Surrogate-model predictions

Fm-3m Pt(111) on P3121 AlPO4(10-10)
functional: ML-estimated r²SCAN+rVV10
remark: this method failed a lab check: work of separation
work of separation: 0.69 J/m^2

orthorhombic Pd$_{3}$B(010)/trigonal SiO$_{2}$(10$\bar{1}$0) junction
functional: ML-estimated r²SCAN+rVV10
remark: this method failed a lab check: work of separation
work of separation: 2.09 J/m^2

cubic C(100)/rhombohedral MgCN$_{2}$(01$\bar{1}$2) junction
functional: ML-estimated r²SCAN+rVV10
work of separation: 1.52 J/m^2

cubic YIr$_{2}$(110)/tetragonal WSi$_{2}$(101) junction
functional: ML-estimated r²SCAN+rVV10
work of separation: 4.29 J/m^2

monoclinic CoGe(001)/tetragonal WO$_{3}$(001) junction
functional: ML-estimated r²SCAN+rVV10
remark: this method failed a lab check: work of separation
work of separation: 1.24 J/m^2

tetragonal Ti$_{5}$Te$_{4}$(100)/tetragonal InGaAs$_{2}$(100) [zincblende (110)] junction
functional: ML-estimated r²SCAN+rVV10
remark: this method failed a lab check: work of separation
work of separation: 0.43 J/m^2

P63/mmc Zn(0001) on P63/m Ti3Se4(10-10)
functional: ML-estimated r²SCAN+rVV10
work of separation: 1.09 J/m^2

hexagonal Nb$_{3}$Se$_{4}$(11$\bar{2}$0)/orthorhombic PdGe(101) junction
functional: ML-estimated r²SCAN+rVV10
work of separation: 1.21 J/m^2

La(111) on a HfSi(210) (FeB structure) substrate
functional: ML-estimated r²SCAN+rVV10
remark: this method has passed no lab check, and failed one on pairs that react
work of separation: 2.39 J/m^2

F-43m HfPdSn(100) on P4/nmm BaHCl(001)
functional: ML-estimated r²SCAN+rVV10
work of separation: 0.97 J/m^2

fcc Au(100)/orthorhombic TcP$_{3}$(100) junction
functional: ML-estimated r²SCAN+rVV10
remark: this method failed a lab check: work of separation
work of separation: 2.04 J/m^2

tetragonal PdHg(101)/orthorhombic K$_{2}$PtS$_{2}$(001) junction
functional: ML-estimated r²SCAN+rVV10
remark: this method failed a lab check: work of separation
work of separation: 0.42 J/m^2

cubic LaSe(100)/rhombohedral SrSn$_{2}$As$_{2}$(0001) junction
functional: ML-estimated r²SCAN+rVV10
work of separation: 0.72 J/m^2

Na(110) on a CoSi(001) (FeSi structure) substrate
functional: ML-estimated r²SCAN+rVV10
remark: this method has passed no lab check, and failed one on pairs that react
work of separation: 1.4 J/m^2

α-Ti$_{2}$Se(100)/fluorite-type DyH$_{2}$(110) junction
functional: ML-estimated r²SCAN+rVV10
work of separation: 1.76 J/m^2

cubic LaMg(100)/bcc Nb(100) junction
functional: ML-estimated r²SCAN+rVV10
work of separation: 2.29 J/m^2